Compound & Functional & Remark & Formation energy per atom (E_form) [eV per atom] \\
\hline
glassy Fe67Sr6P27 & ML-DFT-r2SCAN & a learned potential made the glass & -0.2 \\
Ge81As19 glass & ML-r2SCAN+rVV10 & a learned potential made the glass & 0.2 \\
(TiO2)0.5(Nb2O5)0.25(SiO2)0.25 glass & ML-r2SCAN+rVV10 & a learned potential made the glass & -3.0 \\
(SnO2)0.599(In2O3)0.274(WO3)0.127 glass & ML-r2SCAN+rVV10 & a learned potential made the glass & -1.8 \\
(TiO2)0.667(ZrO2)0.275(Na2O)0.058 glass & ML-r2SCAN+rVV10 & a learned potential made the glass & -3.4 \\
Al48C27O3H22 glass (ρ = 2.217 g/cm³) & ML-r2SCAN+rVV10 & a learned potential made the glass & -0.2 \\
Al0.55Si0.45O0.707N0.679 glass & ML-r2SCAN+rVV10 & a learned potential made the glass & -2.1 \\
glassy Fe44Ni22Nb15Ge19 & ML-DFT-r2SCAN & a learned potential made the glass & 0.0 \\
Ba4Te15Se81 glass & ML-r2SCAN+rVV10 & a learned potential made the glass & 0.0 \\
glassy Co66Na34 & ML-DFT-r2SCAN & a learned potential made the glass & 0.2 \\
(HfO2)0.78(In2O3)0.22 glass & ML-r2SCAN+rVV10 & a learned potential made the glass & -3.1 \\
Hf14Si86 glass (ρ = 2.202 g/cm³) & ML-r2SCAN+rVV10 & a learned potential made the glass & 0.1 \\
Ge48Te16Se22S14 glass & ML-r2SCAN+rVV10 & a learned potential made the glass & -0.1 \\
Al0.61Ba0.39O0.522N0.522 glass & ML-r2SCAN+rVV10 & a learned potential made the glass & -2.1 \\
Ge38Te17Se45 glass & ML-r2SCAN+rVV10 & a learned potential made the glass & -0.1 \\
H44N40Si16 glass (ρ = 2.024 g/cm³) & ML-r2SCAN+rVV10 & a learned potential made the glass & -0.7 \\
(MgO)0.63(TeO2)0.37 glass & ML-r2SCAN+rVV10 & a learned potential made the glass & -2.1 \\
(GeO2)0.74(SiO2)0.26 glass & ML-r2SCAN+rVV10 & a learned potential made the glass & -2.0 \\
Mo48Si52 glass & ML-DFT-r2SCAN & a learned potential made the glass & -0.1 \\
(HfO2)0.592(La2O3)0.225(Ta2O5)0.183 glass & ML-r2SCAN+rVV10 & a learned potential made the glass & -3.6 \\
(SiO2)0.349(ZnO)0.349(WO3)0.277(Ga2O3)0.026 glass & ML-r2SCAN+rVV10 & a learned potential made the glass & -2.3 \\
glassy Ta79Ti21 & ML-DFT-r2SCAN & a learned potential made the glass & 0.2 \\
glassy W61Ti12Ta7P20 & ML-DFT-r2SCAN & a learned potential made the glass & 0.0 \\
glassy Ta68Co16Bi10Ca6 & ML-DFT-r2SCAN & a learned potential made the glass & 0.2 \\